Wherever a method is named below, the value is a machine-learned estimate of what it would give, not a calculation or measurement. Some random noise has been added.

Checked the ML-predicted HSE06 capture energy (drop in energy on adding one neutral interstitial to the neutral cluster) for a complex of one vacancy and three Zn on adjoining lattice sites in silicon with an extra Ni atom between lattice sites attached and got 1.6 eV.
Q: What is the ML-predicted HSE06 attachment energy (one extra neutral interstitial joining a neutral cluster, positive if bound) for a vacancy whose nearest neighbours include one Ge in silicon with a single Cu interstitial attached? A: 4.0 eV.
For a system consisting of one S atom in place of a host Ge atom immediately neighbouring Ga occupying one Ge site in SiGe (F-43m) (remark: all defects neutral), the ML-predicted HSE06 pairwise binding energy is about 1.28 eV.
Q: What is the ML-predicted HSE06 pair dissociation energy (energy needed to split the neutral pair into isolated neutral defects) for Sc substituting for Si with Pt at an interstitial site as its nearest neighbour in silicon? A: 2.88 eV.
Our ML-predicted HSE06 estimate of the total complex binding energy (summed formation energies of the neutral constituents minus that of the neutral cluster) for the vacancy-centred Ga2BV cluster in germanium is 1.0 eV.
The predicted total binding energy for a cluster of two Be and one Bi substituted next to a vacancy in Si (remark: all defects neutral), using ML-predicted HSE06, is 5.2 eV.
This section concerns the O_i defect and a single Y atom replacing Si side by side in SiGe, ordered as zinc blende (the real alloy is random), whose neutral-state binding energy in ML-predicted HSE06 is about 1.22 eV.
Going by ML-predicted HSE06, the pair dissociation energy (energy needed to split the neutral pair into isolated neutral defects) for a pair of adjacent defects in Ge comprising substitutional Y on the Ge site and the F interstitial should be 1.9 eV.
For the neutral-state binding energy for the 1NN complex of vanadium occupying one Ge site with the Bi_Si substitutional defect in SiGe (F-43m), the ML-predicted HSE06 value is 1.5 eV.
Method: ML-predicted HSE06; property: interstitial trapping energy (energy before capture minus energy after, neutral charge states throughout); structure: an interstitial Li atom bound to the Te2V complex in Si (Fd-3m); value: 1.1 eV.
